Calculated results with some random noise added

- wurtzite ZnO, nearest-neighbour configuration of one N atom in place of a host O atom and the Mg-on-Zn substitution: approximate HSE06 energy gain upon Mg_Zn(0) + N_O(-1) → Mg_Zn–N_O(-1) -0.05 eV
- monoclinic HfO2, Lu on Hf's site next to N on O's site: approximate HSE06 binding energy when E_F lies at the conduction band's bottom -0.52 eV
- litharge-type SnO, 1NN complex of Y on the Sn sublattice with a single Ga atom replacing Sn: approximate HSE06 binding energy of the complex formed via Ga_Sn(-1) + Y_Sn(+1) → Ga_Sn–Y_Sn(0) 0.32 eV
- alpha-Al2O3 in R-3c, Hf replacing an Al atom paired with a H atom at an interstitial site: approximate HSE06 binding energy of the 0 complex 2.19 eV
- rutile SnO2, H at an interstitial site and a single Sn vacancy on neighbouring sites: approximate HSE06 (remark: the host may rearrange around v_Sn–H_i(0); v_Sn–H_i can rearrange into a lower defect) transition level above valence band (0/-2) 2.28 eV
- GaSb, Mn interstitial carrying total charge +2, zinc-blende, unpaired electrons: 5: approximate r2SCAN energy barrier for diffusion (excluding formation) (in all three dimensions) 0.38 eV
- SiGe, Be(i)^+2, ordered zinc-blende: approximate HSE06 kinetic barrier to long-range diffusion (in all three dimensions) 0.26 eV
- diamond cubic Si in Fd-3m, 1NN complex of one As atom in place of a host Si atom with P occupying one Si site: approximate HSE06 pair binding energy (As_Si(+1) + P_Si(+1) → As_Si–P_Si(+2)) -0.83 eV
- rutile TiO2, F occupying one O site paired with F on the O sublattice at nearest-neighbour distance: approximate HSE06 (remark: sensitive to the host's soft mode) charge transition level (+2/0) below the conduction band minimum 0.21 eV
- zinc-blende GaAs in F-43m, substitutional Be on the Ga site paired with the Ga_As substitutional defect at nearest-neighbour distance: approximate HSE06 binding energy for all-neutral constituents 1.12 eV
- hexagonal La2O3 in P-3m1, H_i interstitial beside substitutional Sr on the La sublattice: approximate HSE06 (remark: the host may rearrange around Sr_La–H_i(+1); the host may rearrange around Sr_La(+1)) Fermi-level-dependent binding energy at the host's own trapped hole's level 0.42 eV
- β-Ga2O3, C at a site normally held by O immediately neighbouring Ca on the Ga sublattice: approximate HSE06 (remark: the host may rearrange around C_O–Ca_Ga(+1)) charge transition level (+1/0) below the conduction band minimum 0.8 eV
- zircon, ZrSiO4, single Al atom replacing Si paired with a single N atom replacing O at nearest-neighbour distance: approximate HSE06 (remark: Al_Si–N_O(+4) has rearranged away from the named sites; N_O(+5) can rearrange into a lower defect; N_O(+5) may not be converged; the host may rearrange around N_O(+5)) pair binding energy (Al_Si(-1) + N_O(+5) → Al_Si–N_O(+4)) 4.44 eV
- bulk hexagonal BN, complex of Mg at a B site and an extra, interstitial H atom: approximate HSE06 energy of the 0/-2 transition above the valence band top 5.23 eV
- GaN, 0 state of Pd interstitial, wurtzite: approximate r2SCAN migration enthalpy (within the (0 0 1) plane) 0.63 eV
- SiC in P63mc, 0 state of interstitial He atoms, 4H: approximate r2SCAN migration barrier (within the (0 0 1) plane) 2.5 eV
- zinc-blende InP, nearest-neighbor pair of Sn at an In site and Mg in place of one In atom: approximate HSE06 binding energy (positive if they attract) (between neutral defects) 1.97 eV
- monoclinic ZrO2, La replacing a Zr atom paired with Ta substituting for Zr: approximate HSE06 charge-conserving binding energy for La_Zr(-1) + Ta_Zr(0) → La_Zr–Ta_Zr(-1) 0.05 eV
- wurtzite AlN, one O atom in place of a host N atom with Mg on the Al sublattice as its nearest neighbour: approximate HSE06 (remark: at or just beyond a band edge in HSE06) 0/-2 level below the conduction band minimum -0.24 eV
- AlAs, vanadium interstitial migration, q=0, unpaired electrons: 5: approximate r²SCAN ΔE$_m$ for 3D migration 0.68 eV
- rutile GeO2, F in place of one O atom next to a vacancy on the O site: approximate HSE06 binding energy (positive if they attract) (Fermi level at the valence band's top) -0.08 eV
- bulk 2H-WS2, complex of a C_S substitution and substitutional O on the S sublattice: approximate HSE06 (remark: C_S–O_S(0) has its parts in two layers; C_S–O_S(-1) has its parts in two layers) thermodynamic 0/-1 level above the valence band 0.93 eV
- Si2N2O in Cmc21, nearest-neighbour pair of F occupying one O site and the Si monovacancy: approximate HSE06 (remark: the host may rearrange around v_Si(-2); v_Si can rearrange into a lower defect) binding energy of the pair in charge state -1 3.99 eV
- CdTe in F-43m, W_int, q = +1, zinc-blende, unpaired electrons: 3: approximate r2SCAN (remark: The search reached its limit of time before it had tried every likely hop, so a lower path is likelier than usual; If the spin changes on the way, to 5 unpaired electrons, the barrier in r2SCAN could be as low as 0.75 eV) activation energy for migration (in all three dimensions) 0.9 eV